These calculated values have been blurred a little, so none is exact

crystal	space group	system	method	remark	result
monoclinic HfO2	P21/c	Ca on Hf's site next to a vacancy of O	approximate HSE06	-	acceptor level (0/-) above Ev 4.3 eV
alpha-Al2O3	R-3c, No. 167	Si_Al–V_Al pair	approximate HSE06	Si_Al–v_Al(+2) can rearrange into a lower defect; the host may rearrange around Si_Al–v_Al(+2); Si_Al–v_Al can rearrange into a lower defect	double donor level (2+/+) above Ev 0.97 eV
hafnon (HfSiO4)	-	Y_Hf–Y_Hf pair	approximate HSE06	-	double acceptor level (-/2-) above Ev 0.84 eV
cubic InP	F-43m, No. 216	Cd_In–Zn_In pair	approximate HSE06	the host may rearrange around Cd_In–Zn_In(0); Cd_In–Zn_In(-1) may not be converged	acceptor level (0/-) above Ev -0.21 eV